Surrogate-model predictions

Diffusion of silicon-site tungsten via silicon vacancies in CSi [F-43m] (3C, -2 charge state) was studied in ML-DFT-r2SCAN, where its migration barrier equals 4.09 eV.
The V_In–Y_In pair in bixbyite In2O3 [Ia-3] was studied in surrogate DFT-HSE06, where its binding energy (positive if they attract) (Y_In(0) + v_In(-3) → Y_In–v_In(-3)) equals 0.17 eV.